These calculated values have been blurred a little, so none is exact

Compound & Space group & Case & Functional & Remark & Result \\
\hline
monoclinic ZrO2 & P21/c & Ga at a site normally held by Zr and Mg substituting for Zr on neighbouring sites & approximate HSE06 & the host may rearrange around Ga_Zr–Mg_Zr(0) & neutral complex dissociation energy 0.99 eV \\
α-Al2O3 & - & Ge on Al's site next to a vacancy of O & approximate HSE06 & Ge_Al–v_O can rearrange into a lower defect & binding energy (positive if they attract) (Ge_Al(+1) + v_O(+2) → Ge_Al–v_O(+3)) -1.02 eV \\